Surrogate-model predictions for known or invented materials (not simulated directly):

- cubic ZrC (100)/cubic CaSe (100): ML-r2SCAN+rVV10 with HSE06 band edges (remark: this method failed a lab check) Schottky barrier height for electrons 1.54 eV
- cubic La (111)/orthorhombic MgSiN2 (010): ML-r2SCAN+rVV10 with HSE06 band edges (remark: this method failed a lab check) Schottky barrier height for electrons 2.60 eV
- hexagonal Tb (0001)/olivine-type BeAl2O4 (100): ML-r2SCAN+rVV10 with HSE06 band edges (remark: this method failed a lab check; 4f levels left out) Schottky barrier height for electrons 3.61 eV
- Fd-3m Ti2C(111) on R3m GeTe(11-20): ML-r2SCAN+rVV10 with HSE06 band edges (remark: this method failed a lab check) Schottky barrier height for electrons 0.41 eV
- hexagonal BaAg5 (10-10)/scheelite CaWO4 (001), fit 2: ML-r2SCAN+rVV10 with HSE06 band edges (remark: this method failed a lab check) Schottky barrier height for electrons 0.49 eV
- P-6m2 MoP(10-10) on P-3m1 HfS2(0001): ML-r2SCAN+rVV10 with HSE06 band edges (remark: this method failed a lab check) Schottky barrier height for electrons 0.43 eV
- L10 MnPt (110)/trigonal Ge2As2Te5 (0001): ML-r2SCAN+rVV10 with HSE06 band edges (remark: this method failed a lab check) Schottky barrier height for electrons -0.02 eV
- tetragonal Nb4O5 (100)/orthorhombic CaSO4 (001): ML-r2SCAN+rVV10 with HSE06 band edges (remark: this method failed a lab check) Schottky barrier height for electrons 3.29 eV
- fcc Pt (111)/tetragonal Si3Ge (210) [diamond structure (310)]: ML-r2SCAN+rVV10 with HSE06 band edges (remark: this method failed a lab check) Schottky barrier height for electrons 0.52 eV
- P4/nmm HfSiS(001) on I-42d MgSiAs2(101): ML-r2SCAN+rVV10 with HSE06 band edges (remark: this method failed a lab check) Schottky barrier height for electrons 1.29 eV
- cubic ScSe (100)/tetragonal BaTiO3 (100): ML-r2SCAN+rVV10 with HSE06 band edges (remark: this method failed a lab check) Schottky barrier height for electrons 0.04 eV
- cubic Fe (110)/trigonal CaZn2As2 (10-11): ML-r2SCAN+rVV10 with HSE06 band edges (remark: this method failed a lab check) Schottky barrier height for electrons 0.60 eV